formula, space group, method, phonon zero-point energy EZP [meV per atom]
NbSr3LiO6, "R-3c, rhombohedral", ML-DFT (r2SCAN), 52.4
TiCu2Co2S4, "I-42m, tetragonal", ML-DFT (r2SCAN), 40.1
AuSbCl6, "P-1, triclinic", ML-r2SCAN+rVV10, 30.2
Mg3HgTe4, P-43m, ML-r2SCAN+rVV10, 26.2
VGaO4, "Pnc2, orthorhombic", ML-DFT (r2SCAN), 76
CrInBi3S7, "P1, triclinic", ML-DFT (r2SCAN), 31.0
Zn4OSe3, P-43m, ML-DFT (r2SCAN), 34.0
LuLaO3, "R-3, rhombohedral", ML-DFT (r2SCAN), 50.5
Ti3P-type Ta3Ge, -, ML-DFT (r2SCAN), 29.1
Cr2Nb4N, "Fd-3m, cubic", ML-DFT (r2SCAN), 45.7
CaTlBS4, Cmcm, ML-DFT (r2SCAN), 46.6
AlAsO3, "P31, trigonal", ML-DFT (r2SCAN), 80
Sn2CuMnY3S6, "Imma, orthorhombic", ML-DFT (r2SCAN), 30.0
MnZn2CuO4, "I-42m, tetragonal", ML-DFT (r2SCAN), 56.3
Sr5GeP2, "P21/c, monoclinic", ML-DFT (r2SCAN), 23.6
C7H5ClN2O, "P21/c, monoclinic", ML-r2SCAN+rVV10, 194